Compound & Symmetry & Functional & Largest shear thickness coupling k2 [%] \\
\hline
chalcopyrite BeSnP2 & - & ML-r²SCAN & 0.0 \\
ScNbO4 & Pnc2 & ML-r²SCAN & 17.9 \\
IrPTe & P213 & ML-r²SCAN & 0.1 \\
SrAg2SiTeS3 & P1, triclinic & ML-r²SCAN & 8.0 \\
BaAlGeH & P3m1 & ML-r²SCAN & 1.0 \\
Y5AgSe8 & I-4 & ML-r²SCAN & 4.6 \\
LaPtPO6 & P312, trigonal & ML-r²SCAN & 3.1 \\
ZrOTe & P213 & ML-r²SCAN & 1.0 \\
CuZnHSe3 & Cm, monoclinic & ML-r²SCAN & 0.6 \\
ZrGaS6 & Pm, monoclinic & ML-r2SCAN+rVV10 and r2SCAN & 0.3 \\
HgZn3Se4 & I-42m, tetragonal & ML-r2SCAN+rVV10 and r2SCAN & 0.6 \\
Ti2Ni2GaP & I-42d, tetragonal & ML-r²SCAN & 0.4 \\
Ta9Ir8AuGa2Si7 & I-4m2 & ML-r²SCAN & 0.2 \\
In2SbP & I-42d, tetragonal & ML-r²SCAN & 0.1 \\
SrAg2SnSeS3 & P1, triclinic & ML-r²SCAN & 2.6 \\
GaTiTaO6 & P42nm, tetragonal & ML-r²SCAN & 1.3 \\
SiSe2SO & Pmm2, orthorhombic & ML-r2SCAN+rVV10 and r2SCAN & 2.0 \\
ScIr2P2 & P3221 & ML-r²SCAN & 9.0 \\
CdGaPS & R3m & ML-r²SCAN & 0.3 \\
Cu2MgSiTe3S & Cm, monoclinic & ML-r²SCAN & 0.6 \\
chalcopyrite BeSiP2 & - & ML-r²SCAN & 0.3 \\
CsRbLi4As2 & Pmm2, orthorhombic & ML-r2SCAN+rVV10 and r2SCAN & 1.4 \\
Nb2Pd2GaSb & I-42d & ML-r²SCAN & 0.2 \\
CsCuO2 & P1, triclinic & ML-r²SCAN & 2.5 \\
BeGeP2 & I-42d & ML-r2SCAN+rVV10 and r2SCAN & 0.2 \\
Ca3MoN4 & Pmn21, orthorhombic & ML-r²SCAN & 30.4 \\
LaSbO4 & Cmc21, orthorhombic & ML-r²SCAN & 7.7 \\
Ag2SnSe2S & Cmc21, orthorhombic & ML-r2SCAN+rVV10 and r2SCAN & 2.4 \\
In3SbTeSe2 & Cm, monoclinic & ML-r2SCAN+rVV10 and r2SCAN & 2.0 \\
SrSn3Te4 & Pm, monoclinic & ML-r2SCAN+rVV10 and r2SCAN & 11.7 \\
V3BiAuO8 & R32, rhombohedral & ML-r2SCAN+U and HSE06 & 1.2 \\
ZnMgCr4S8 & F-43m & ML-r2SCAN and HSE06 & 0.2 \\